Source of all values: a machine-learned model estimating the named method's output, not calculations or measurements. Some random noise has been added.

The value we adopt for the estimated r²SCAN work of separation (relaxed separated slabs minus the joined interface, per unit area, with the impurity on its preferred side) of the Rh(001)/SiO2(0001) (quartz type) interface after the addition of carbon at an areal density of 7.8 nm^-2 (remark: not checked against measurements) is about 0.0 J/m².
The estimated r2SCAN+rVV10 prediction for the work of separation of the Na(110)/B-ended aluminium diboride-structured TiB2(0001) boundary decorated with oxygen at a coverage of 1.67 ML (remark: this method has passed no lab check, and failed one on pairs that react) is 3.4 J/m².
With exchange and correlation described by estimated r2SCAN+rVV10, the relaxed separation energy per unit area for an overlayer of TiN(001) on rock salt-structured HfC(001) with 1.2e15 atoms/cm² of hydrogen at the buried interface (remark: this method has passed no lab check, and failed one on pairs that react) is about 1.1 J/m².
Entry for an interface holding 7.0e14 oxygen atoms per square centimetre between NiAl(110) and MnP-structured NiSi(111) (remark: not checked against measurements): estimated r²SCAN impurity-modified work of separation = 1.4 J/m².
The value we adopt for the estimated r²SCAN relaxed film-substrate work of separation of the Cr(110)/ZrO2(111) (baddeleyite type) interface after the addition of 4.0 atoms of hydrogen per square nanometre (remark: not checked against measurements) is about 1.5 J/m².
As for M′-fergusonite-structured YTaO4(010) covered first with a sheet density of 3.7e14 chromium atoms per cm² and then with TiN(001) (remark: this method failed a lab check: a work of adhesion's change between two substrates), the relaxed separation work with estimated r2SCAN+rVV10 comes out at 1.23 J/m².
With the estimated r²SCAN functional, the interfacial work of separation (both surfaces relaxed, impurity retained by the one that binds it more strongly) for a layer of Au(001) on a substrate of rhombohedral MoB2-structured MoB2(10-14) with 11.4 atoms/nm² of fluorine sandwiched between them (remark: not checked against measurements) works out to 0.09 J/m².
This section concerns the Ir(001)-on-ruthenium diboride-structured RuB2(110) interface carrying an amount of fluorine equivalent to 0.58 ML (remark: not checked against measurements), whose relaxed work of adhesion in estimated r²SCAN is 0.04 J/m².
